However they are worded, all statements below give machine-learned estimates of the named method's results, not calculations or measurements. Some random noise has been added.

Modelling a pair of adjacent defects in zinc-blende ZnS comprising a single S vacancy and As substituting for S with ML-predicted HSE06, one finds that the pairing energy (isolated neutral defects minus neutral pair, positive if bound) is 2.8 eV.
Applied to the 1NN complex of the Ag-on-Si substitution with Fe on the Si sublattice in hafnon, HfSiO4, ML-predicted HSE06 gives the defect-pair binding energy (all species neutral, positive for attraction) as about 1.12 eV.
The ML-predicted HSE06 pairwise binding energy for Se on the O sublattice immediately neighbouring one Bi atom in place of a host O atom in CeO2 (remark: all defects neutral) is 0.0 eV.
Going by ML-predicted HSE06, the neutral-state binding energy for a complex of a single Co interstitial and the B interstitial at nearest-neighbour separation in Hf0.5Zr0.5O2 in hafnia's polar orthorhombic form, with Hf and Zr in alternate (001) planes should be 0.1 eV.
Within the ML-predicted HSE06 approximation, the pairing energy (isolated neutral defects minus neutral pair, positive if bound) for a complex of a single W interstitial and one Cr atom in an interstitial position at nearest-neighbour separation in ZnS (F-43m) takes the value 2.8 eV.
If you need the binding energy (separated minus paired, all defects neutral) for one Cu atom in place of a host Ga atom in the first coordination shell of the Ga monovacancy in zinc-blende GaAs, ML-predicted HSE06 gives 0.4 eV.
Method: ML-predicted HSE06; property: pair dissociation energy (energy needed to split the neutral pair into isolated neutral defects); structure: the nearest-neighbour pair of an interstitial F atom and Ti at a site normally held by Ga in GaP; value: about 2.9 eV.
The pair binding energy (energy of the isolated neutral defects minus that of the neutral pair) for the Cl_Se substitutional defect adjacent to the W vacancy in bulk 2H-WSe2, according to ML-predicted HSE06, is 1.7 eV.
Question: For the first-neighbour pair formed by a single Al vacancy and interstitial Cl in wurtzite AlN, what is the pair binding energy (neutral charge states, negative if unbound) in ML-predicted HSE06? Answer: about 6.3 eV.
For GeO2 (P42/mnm) with In substituting for Ge sitting right next to the In_Ge substitutional defect, ML-predicted HSE06 gives the pair dissociation energy (energy needed to split the neutral pair into isolated neutral defects) as about 0.41 eV.
The ML-predicted HSE06 data give the binding energy (energy released when two neutral defects form a neutral pair) for the first-neighbour pair formed by substitutional In on the W site and a vacancy on the W sublattice in bulk 2H-WS2 as about 0.8 eV.
